orthorhombic KFeBr₄ (Pnna, no. 52) / ML-DFT-HSE06 / predicted band-gap energy (incl. SOC): 3.0 eV
LaCrSnO6 (P-31c) / ML-GW (G0W0 from HSE06) / predicted band-gap energy (incl. SOC): 2.0 eV
tetragonal Ba₄GeTe₅ (I4/mmm, no. 139) / ML-r2SCAN+rVV10 / predicted band-gap energy (incl. SOC): 1.2 eV
Sr4Fe6O12Se (I-43m) / ML-DFT-HSE06 / predicted band-gap energy (incl. SOC): 3.4 eV
hexagonal Dy₂Pd₂SbCu (P6̄m2, no. 187) / ML-DFT-HSE06 (remark: 4f levels left out) / predicted band-gap energy (incl. SOC): 0.0 eV
monoclinic Sr₂Nb₂O₇ (P2₁, no. 4) / ML-DFT-HSE06 / predicted band-gap energy (incl. SOC): 4.3 eV
triclinic Y₄Hf₃O₁₂ (P1̄, no. 2) / ML-DFT-HSE06 / predicted band-gap energy (incl. SOC): 6.2 eV
orthorhombic Mg₅PdO₄(BO₃)₂ (Pnma, no. 62) / ML-DFT-HSE06 / predicted band-gap energy (incl. SOC): 3.2 eV